Machine-learning estimates for real and hypothetical materials:

When tetragonal Ca₅Au₂Sb [I4/mcm, tetragonal] is calculated with ML-DFT-r2SCAN, the mean linear CTE at 300 K is 18.4 ×10⁻⁶ K⁻¹.

When full-Heusler Co₂MnAl is calculated with ML-r2SCAN, quasi-harmonic to first order, the mean linear thermal expansion coefficient at 300 K from r2SCAN is 10.4 ×10⁻⁶ K⁻¹.